Estimates, from a fitted model

# ML-estimated C12 [GPa]; ML-estimated thermal conductivity [W/m·K]; ML-estimated bulk modulus B [GPa]
SnC 97 160 140
Ca3MgNb1.12Ta0.88O9 100 2.2 150
Zr2Ge5C3 72 18 120
Ta5SiB2 (I4/mcm, no. 140) 130 29 260
Pr2SO5 70 2.5 100
MgB4Ru3 160 25 240
Cu0.98Au0.02 123 340 140
HoB2Co2N 138 21 210